Estimated by a model fitted to DFT

## PtP2(100)/KNbO3(100) stack
ML-predicted r2SCAN+rVV10 results
W_sep: 0.4 J/m^2

## I4/mmm TiAl3(112) on P63/mmc Ti2GaN(0001)
ML-predicted r2SCAN+rVV10 results
W_sep: 4.1 J/m^2

## Cu3Au(111)/Nb-terminated NbB2(0001) (aluminium diboride structure) stack
ML-predicted r2SCAN+rVV10 results
remark: this method has passed no lab check, and failed one on pairs that react
W_sep: 4.1 J/m^2

## Zr(0001) on V-ended V2AlC(0001) (211 MAX structure)
ML-predicted r2SCAN+rVV10 results
remark: this method has passed no lab check, and failed one on pairs that react
W_sep: 4.4 J/m^2

## I-42d CuAlS2(101) on P42/mnm SnO2(100)
ML-predicted r2SCAN+rVV10 results
W_sep: 1.3 J/m^2

## Pt(111) on Mo-ended MoB2(0001) (rhombohedral MoB2 structure)
ML-predicted r2SCAN+rVV10 results
remark: this method has passed no lab check, and failed one on pairs that react
W_sep: 5 J/m^2

## Fd-3m LaRh2(111) on Cmc21 Mg2PN3(100)
ML-predicted r2SCAN+rVV10 results
remark: this method failed a lab check: work of separation
W_sep: 1.6 J/m^2

## Ti5Si3(0001)/Ir4Si5(100) stack
ML-predicted r2SCAN+rVV10 results
W_sep: 4 J/m^2

## TiGa3(112)/LaRhO3(110) stack
ML-predicted r2SCAN+rVV10 results
remark: this method failed a lab check: work of separation
W_sep: 2.8 J/m^2

## ScSi(111)/CaGeN2(110) stack
ML-predicted r2SCAN+rVV10 results
remark: this method failed a lab check: work of separation
W_sep: 1.7 J/m^2

## Be(0001)/WN(0001) stack
ML-predicted r2SCAN+rVV10 results
W_sep: 5.2 J/m^2

## NaBr(100)/BaTe3(001) stack
ML-predicted r2SCAN+rVV10 results
W_sep: 0.2 J/m^2

## In(001)/Ca2SiO4(100) stack
ML-predicted r2SCAN+rVV10 results
remark: this method failed a lab check: work of separation
W_sep: 0.7 J/m^2

## CaMg2N2(10-11)/La2O2S(0001) stack
ML-predicted r2SCAN+rVV10 results
W_sep: 1 J/m^2

## Co2AlSi2(0001)/GaAs(111)B stack
ML-predicted r2SCAN+rVV10 results
remark: this method failed a lab check: work of separation
W_sep: 1.6 J/m^2

## ZnCN2(110)/CdCl2(0001) stack
ML-predicted r2SCAN+rVV10 results
W_sep: 0.2 J/m^2

## Al(111)/YCo5(0001) stack
ML-predicted r2SCAN+rVV10 results
W_sep: 4.7 J/m^2

## P-3m1 Sc2C(01-11) on I4/mcm Hf2Ge(101)
ML-predicted r2SCAN+rVV10 results
W_sep: 2.6 J/m^2

## WB(001)/Mo2N(100) stack
ML-predicted r2SCAN+rVV10 results
W_sep: 4 J/m^2

## YCu5(0001)/AuSn(10-10) stack
ML-predicted r2SCAN+rVV10 results
W_sep: 2.3 J/m^2

## Pm-3n V3Sn(110) on Pm-3m CsAu(110)
ML-predicted r2SCAN+rVV10 results
remark: this method failed a lab check: work of separation
W_sep: 1.6 J/m^2

## Pbca HfO2(011) on P63mc GaN(11-20)
ML-predicted r2SCAN+rVV10 results
W_sep: 1.7 J/m^2

## LaGa2(10-12)/ThCl4(001) stack
ML-predicted r2SCAN+rVV10 results
remark: this method failed a lab check: work of separation
W_sep: 1 J/m^2

## ScAl3(100)/NaCl(100) stack
ML-predicted r2SCAN+rVV10 results
remark: this method failed a lab check: work of separation
W_sep: 0.6 J/m^2

## Ru2Si(100)/A15 W(111) stack
ML-predicted r2SCAN+rVV10 results
W_sep: 7.2 J/m^2

## TaSi2(10-10)/WP2(010) stack
ML-predicted r2SCAN+rVV10 results
W_sep: 2.9 J/m^2

## Nb5Se4(100)/Ta(100) stack
ML-predicted r2SCAN+rVV10 results
W_sep: 2.7 J/m^2

## Sn(110)/Zr2Ni(211) stack
ML-predicted r2SCAN+rVV10 results
W_sep: 2.7 J/m^2

## Ta2Se(001)/ZnO(10-10) stack
ML-predicted r2SCAN+rVV10 results
remark: this method failed a lab check: work of separation
W_sep: 0.6 J/m^2

## Si(111)/KLaS2(10-11) stack
ML-predicted r2SCAN+rVV10 results
W_sep: 1.2 J/m^2

## P63/mmc Be(10-11) on P42/mnm V8N(100)
ML-predicted r2SCAN+rVV10 results
W_sep: 4.8 J/m^2

## hexagonal NbN(10-10)/Pt3Te4(0001) stack
ML-predicted r2SCAN+rVV10 results
W_sep: 0.5 J/m^2